Estimated by a model fitted to DFT

Crystal	Symmetry	Case	Theory	Result
ZrO2	P42/nmc	migration of interstitial Hf, tetragonal, charge +2	surrogate HSE06	migration barrier 2.44 eV
GaN	-	substitutional Na on the Ga sublattice diffusing with a Ga vacancy in charge state -5, wurtzite	ML-estimated r2SCAN	rate-limiting migration barrier 2.24 eV
zinc-blende ZnTe	-	interstitial P atoms, q = -1	estimated r2SCAN	hopping barrier for long-range diffusion 0.67 eV
GaAs	F-43m	interstitial P [0], zinc-blende	ML-estimated r2SCAN	hopping barrier for long-range diffusion 0.69 eV